Crystal  Symmetry  Functional  Shear modulus G [GPa]
K3Hg3P2  R-3m  ML-r2SCAN meta-GGA  10
Al1 Ir2 Zr2  Immm, no. 71  ML-r2SCAN meta-GGA  52